- P41212 SiO2(100) on R-3m CdCN2(11-20): ML-r²SCAN+rVV10 with HSE06 band edges Ev(SiO2) - Ev(CdCN2) -2.12 eV
- cubic Tm2O3(110)/rhombohedral GeSb2Te4(0001) heterojunction: ML-r²SCAN+rVV10 with HSE06 band edges (remark: 4f levels left out) Ev(Tm2O3) - Ev(GeSb2Te4) -1.82 eV
- rocksaline MgMoN2(10-12)/hexagonal YCuO2(11-20) heterojunction: ML-r²SCAN+rVV10 with HSE06 band edges Ev(MgMoN2) - Ev(YCuO2) 1.80 eV
- hexagonal MgTe(11-20)/cubic La2Hf2O7(110) heterojunction: ML-r²SCAN+rVV10 with HSE06 band edges Ev(MgTe) - Ev(La2Hf2O7) 2.03 eV
- antiperovskite K3OI(100)/trigonal BiPO4(0001) heterojunction: ML-r²SCAN+rVV10 with HSE06 band edges Ev(K3OI) - Ev(BiPO4) 1.82 eV
- I4/mmm Sr2ZnN2(001) on Pm-3m SrTiO3(110), fit 2: ML-r²SCAN+rVV10 with HSE06 band edges Ev(Sr2ZnN2) - Ev(SrTiO3) 2.82 eV
- orthorhombic Na2PtO2(010)/tetragonal SnO2(110) heterojunction: ML-r²SCAN+rVV10 with HSE06 band edges Ev(Na2PtO2) - Ev(SnO2) 2.48 eV
- trigonal Ge2Sb2Te5(0001)/rhombohedral RbSmS2(10-14) heterojunction: ML-r²SCAN+rVV10 with HSE06 band edges (remark: 4f levels left out) Ev(Ge2Sb2Te5) - Ev(RbSmS2) 0.80 eV
- I-42d MgGeP2(110) on F-43m GaP(100), fit 2: ML-r²SCAN+rVV10 with HSE06 band edges Ev(MgGeP2) - Ev(GaP) -0.32 eV
- hexagonal Si3N4(10-10)/tetragonal HfO2(100) heterojunction, coincidence cell 2: ML-r²SCAN+rVV10 with HSE06 band edges Ev(Si3N4) - Ev(HfO2) 1.94 eV
- tetragonal Sm2O2Te(101)/cubic Ca3SnO(100) heterojunction: ML-r²SCAN+rVV10 with HSE06 band edges (remark: 4f levels left out) Ev(Sm2O2Te) - Ev(Ca3SnO) -2.34 eV
- cubic CuCl(110)/hexagonal BaAgSb(0001) heterojunction: ML-r²SCAN+rVV10 with HSE06 band edges Ev(CuCl) - Ev(BaAgSb) -2.18 eV
- cubic PbS(100)/chalcopyrite MgGeAs2(001) heterojunction: ML-r²SCAN+rVV10 with HSE06 band edges Ev(PbS) - Ev(MgGeAs2) 0.14 eV
- cubic CsH(110)/trigonal SiO2(01-11) heterojunction: ML-r²SCAN+rVV10 with HSE06 band edges Ev(CsH) - Ev(SiO2) 4.74 eV
- cubic InP(110)/rock-salt KH(100) heterojunction, coincidence cell 3: ML-r²SCAN+rVV10 with HSE06 band edges Ev(InP) - Ev(KH) 1.72 eV
- trirutile ZnSb2O6(101)/rhombohedral Ga2O3(10-11) heterojunction: ML-r²SCAN+rVV10 with HSE06 band edges Ev(ZnSb2O6) - Ev(Ga2O3) 0.12 eV
- cubic CdTe(100)/rhombohedral MoS2(0001) heterojunction: ML-r²SCAN+rVV10 with HSE06 band edges Ev(CdTe) - Ev(MoS2) 0.66 eV
- monoclinic SrBi2O4(100)/cubic GaN(110) heterojunction: ML-r²SCAN+rVV10 with HSE06 band edges Ev(SrBi2O4) - Ev(GaN) -0.70 eV
- rhombohedral MgB9N(0001)/tetragonal BaTiO3(100) heterojunction: ML-r²SCAN+rVV10 with HSE06 band edges Ev(MgB9N) - Ev(BaTiO3) 2.28 eV
- P42/mnm MgF2(101) on Pm-3m SrTiO3(100): ML-r²SCAN+rVV10 with HSE06 band edges Ev(MgF2) - Ev(SrTiO3) -2.95 eV
- hexagonal BN(0001)/trigonal BaMg2Bi2(10-11) heterojunction: ML-r²SCAN+rVV10 with HSE06 band edges Ev(BN) - Ev(BaMg2Bi2) -3.82 eV
- hexagonal WS2(0001)/CdSb-type ZnAs(001) heterojunction: ML-r²SCAN+rVV10 with HSE06 band edges Ev(WS2) - Ev(ZnAs) -0.54 eV
- tetragonal Rb2HgO2(001)/cubic Si(100) heterojunction, coincidence cell 2: ML-r²SCAN+rVV10 with HSE06 band edges Ev(Rb2HgO2) - Ev(Si) -0.22 eV
- cubic SrN2O6(110)/cubic BeS(110) heterojunction: ML-r²SCAN+rVV10 with HSE06 band edges Ev(SrN2O6) - Ev(BeS) -3.21 eV
- tetragonal Ba4Sb2O(001)/AgFeS(010) (Cmcm) heterojunction: ML-r²SCAN+rVV10 with HSE06 band edges Ev(Ba4Sb2O) - Ev(AgFeS) 0.59 eV
- F-43m BeSe(110) on R-3m Sr2NI(0001): ML-r²SCAN+rVV10 with HSE06 band edges Ev(BeSe) - Ev(Sr2NI) -0.22 eV
- P21/c Ba2Bi2O5(10-1) on F-43m ZnTe(100): ML-r²SCAN+rVV10 with HSE06 band edges Ev(Ba2Bi2O5) - Ev(ZnTe) -1.57 eV
- P21/c XeF3(010) on P63/mmc GaS(0001): ML-r²SCAN+rVV10 with HSE06 band edges Ev(XeF3) - Ev(GaS) -3.14 eV
- cubic Ar(100)/orthorhombic CaSc2O4(001) heterojunction: ML-r²SCAN+rVV10 with HSE06 band edges Ev(Ar) - Ev(CaSc2O4) -4.62 eV
- orthorhombic BaSiO3(001)/anti-PbCl2-type Cs2S(001) heterojunction, coincidence cell 2: ML-r²SCAN+rVV10 with HSE06 band edges Ev(BaSiO3) - Ev(Cs2S) -2.59 eV
- Pnma ThS2(001) on P42/mnm GeO2(100): ML-r²SCAN+rVV10 with HSE06 band edges Ev(ThS2) - Ev(GeO2) 3.17 eV
- tetragonal CaMoO4(001)/monoclinic SrBi2O4(100) heterojunction: ML-r²SCAN+rVV10 with HSE06 band edges Ev(CaMoO4) - Ev(SrBi2O4) -2.05 eV